Predictions of a model fitted to DFT (not first-principles results)

[an ML model of a learned potential] melt-quenched amorphous SiLaAlON (18.6 at.% Si, 15.1 at.% La, 5 at.% Al, 49 at.% O and 12.3 at.% N): specific mass = 4.37 g/cm3
[an ML model of a learned potential] melt-quenched amorphous silicon strontium aluminum oxide (Sr/(Si+Sr+Al) = 0.36, Al/(Si+Sr+Al) = 0.15): specific mass = 3.25 g/cm3
[an ML model of a learned potential] melt-quenched amorphous Se-Si-Ge-Te (25 at.% Si, 14 at.% Ge and 7 at.% Te, balance Se): specific mass = 3.58 g/cm3
[an ML model of a learned potential] melt-quenched amorphous As-S-Te-Ge (34 at.% S, 20 at.% Te and 8 at.% Ge, balance As): specific mass = 3.96 g/cm3
[an ML model of a learned potential] melt-quenched amorphous aluminum tantalum titanium boron oxide (Ta/(Al+Ta+Ti+B) = 0.24, Ti/(Al+Ta+Ti+B) = 0.23, B/(Al+Ta+Ti+B) = 0.22): specific mass = 4.36 g/cm3
[an ML model of a learned potential] melt-quenched amorphous Se-Si (21 at.% Si, balance Se): specific mass = 3.43 g/cm3
[an ML model of a learned potential] melt-quenched amorphous aluminum silicon yttrium oxide (Al0.79Si0.11Y0.1O1.555): specific mass = 3.13 g/cm3
[an ML model of a learned potential] melt-quenched amorphous Ge-Se-Ga-Si (34 at.% Se, 13 at.% Ga and 9 at.% Si, balance Ge): specific mass = 4.59 g/cm3